# Properties predicted by machine learning for known or invented materials (not first-principles results)

Calculations on rhenium in nickel at 650 K with ML-r²SCAN yield a GB segregation free energy of -0.16 eV.

Calculations on cadmium in molybdenum at 750 K with ML-r²SCAN yield a GB segregation free energy of -0.98 eV.

Calculations on selenium in rhodium at 550 K with ML-r²SCAN yield a GB segregation free energy of -1.12 eV.

With ML-r²SCAN, we obtain for potassium in palladium at 600 K a GB segregation free energy of -0.96 eV.

With ML-r²SCAN, we obtain for Y in Ni at 650 K a GB segregation free energy of -1.69 eV.

Calculations on S in Cu at 750 K with ML-r²SCAN yield a GB segregation free energy of -0.95 eV.

With ML-r²SCAN, we obtain for lithium in copper at 500 K a GB segregation free energy of -0.25 eV.

With ML-r²SCAN, we obtain for germanium in cobalt at 900 K a GB segregation free energy of -0.32 eV.

Calculations on oxygen in rhodium at 450 K with ML-r²SCAN yield a GB segregation free energy of -1.21 eV.

Calculations on Y in Al at 550 K with ML-r²SCAN yield a GB segregation free energy of -0.93 eV.

Calculations on Al in Pt at 400 K with ML-r²SCAN yield a GB segregation free energy of -0.05 eV.

With ML-r²SCAN, we obtain for sulfur in ruthenium at 700 K a GB segregation free energy of -1.65 eV.

Calculations on carbon in ruthenium at 750 K with ML-r²SCAN yield a GB segregation free energy of -1.05 eV.

With ML-r²SCAN, we obtain for iodine in hexagonal close-packed cobalt at 900 K a GB segregation free energy of -1.13 eV.

Calculations on sulfur in platinum at 400 K with ML-r²SCAN yield a GB segregation free energy of -1.29 eV.

Calculations on indium in molybdenum at 550 K with ML-r²SCAN yield a GB segregation free energy of -0.94 eV.

With ML-r²SCAN, we obtain for palladium in molybdenum at 550 K a GB segregation free energy of -1.18 eV.

With ML-r²SCAN, we obtain for hydrogen in cobalt at 700 K a GB segregation free energy of -0.21 eV.

With ML-r²SCAN, we obtain for mercury in tungsten at 550 K a GB segregation free energy of -1.78 eV.

With ML-r²SCAN, we obtain for sodium in gold at 650 K a GB segregation free energy of -0.23 eV.

Calculations on magnesium in copper at 900 K with ML-r²SCAN yield a GB segregation free energy of -0.44 eV.

With ML-r²SCAN, we obtain for bromine in nickel at 500 K a GB segregation free energy of -1.28 eV.

With ML-r²SCAN, we obtain for aluminum in tungsten at 500 K a GB segregation free energy of -0.57 eV.

Calculations on Rh in Al at 400 K with ML-r²SCAN yield a GB segregation free energy of -0.52 eV.

With ML-r²SCAN, we obtain for potassium in gold at 750 K a GB segregation free energy of -0.93 eV.

With ML-r²SCAN, we obtain for palladium in iridium at 600 K a GB segregation free energy of -0.34 eV.

With ML-r²SCAN, we obtain for rhodium in copper at 550 K a GB segregation free energy of -0.13 eV.

With ML-r²SCAN, we obtain for boron in palladium at 900 K a GB segregation free energy of -0.29 eV.

With ML-r²SCAN, we obtain for Te in Ta at 400 K a GB segregation free energy of -0.97 eV.

With ML-r²SCAN, we obtain for Mo in Ru at 550 K a GB segregation free energy of -0.16 eV.

Calculations on thallium in titanium at 750 K with ML-r²SCAN yield a GB segregation free energy of -0.33 eV.

Calculations on Ru in Ti at 500 K with ML-r²SCAN yield a GB segregation free energy of -0.54 eV.